LaPtCoGa5 (space group Imm2)
functional: ML-r²SCAN
estimated electronic band gap: 0.0 eV

a-Al2O3 with a PdTi metal gate
functional: ML-r²SCAN
remark: a learned potential made the glass; this method failed a lab check
metal gate effective work function: 4.0 eV

Rh2Te(210) slab (space group Pnma)
functional: ML-RPBE
E_ad of N using RPBE: 0.8 eV

TaVCl4 (space group C2/m)
functional: ML-r²SCAN+U
K_0: 19 GPa

Sr2SnSbAs (space group P2_1/m), at 300 kelvin
functional: ML-r²SCAN+rVV10
isotopically pure lattice thermal conductivity: 1.7 W/(m·K)

W2Ti3(001) slab (space group I4/mmm)
functional: ML-r²SCAN
E_ad of O using r²SCAN: -3.1 eV

a-Al0.62Ca0.38O1.31
functional: ML-r²SCAN with HSE06's shift
remark: a learned potential made the glass; this method failed a lab check
estimated Tauc optical gap: 5.4 eV

ZnSiO3 (space group P2_1)
functional: ML-r²SCAN
ε_∞: 2.7